ML estimates for known or invented materials:

Formula, Space group, Functional, Result
KLiSi2, "I41/acd, no. 142", ML-r2SCAN, ε_inf 7.6
CeThTi6O16, "Cm, no. 8", ML-HSE06, ε_inf 5.1
TlLaS2, "R-3m, no. 166", ML-r2SCAN+rVV10 and HSE06, ε_inf 6.2
Ca2SiO4, "Pnma, no. 62", ML-PBE0, ε_inf 2.7
In4SiSe4, Pa-3, ML-HSEsol, ε_inf 8
CaSiP2, Pca21, ML-r2SCAN, ε_inf 9
Sr2CuO3, "Immm, no. 71", ML-PBEsol+U, ε_inf 6.2
NaLiCaBr4, Pnma, ML-r2SCAN, ε_elec from r2SCAN 2.9
Ta2O5, P212121, ML-HSE06, ε_inf 4.3
MgNi4O5, "P3m1, no. 156", ML-r2SCANh, ε_inf 4.6
Mn2ZnSe3O12, "P-4m2, no. 115", ML-HSE06, ε_inf 3.4
ScZnPO, "P21/m, no. 11", ML-HSE06, ε_inf 8
KTa3O8, P-1, ML-r2SCAN, ε_inf 4.2
Na2SeO4, Cmcm, ML-HSE06, ε_inf 2.4
NaFe(PO4)(OH), P-1, ML-r2SCAN+U and HSE06, ε_inf 3.2
SrCuScTe2Se, Cmcm, ML-HSE06, ε_inf 8
Na2MoF6, P21/m, ML-HSE06, ε_inf 2.1
LiCd2TaN3F, "C2, no. 5", ML-r2SCAN, ε_inf 5.5
NaTbTe2, R-3m, ML-r2SCAN, ε_inf 6.6
Cd4Ag3Sb5O18, P21/c, ML-r2SCAN and HSE06, ε_inf 4.2
Sr2ZnO4, "I41/amd, no. 141", "ML-HSE06, on the structure from r2SCANh", ion-clamped dielectric constant from the HSE06 hybrid functional 3.7
Fe2(GeO3)3, "P63/m, no. 176", ML-r2SCAN+U and HSE06, ε_inf 3.4
PrLuO3, "Pa-3, no. 205", "ML-HSE06, on the structure from r2SCAN", ion-clamped dielectric constant from the HSE06 hybrid functional 4.0
Ba4HfTi3O12, P1, ML-HSE06, ε_inf 4.7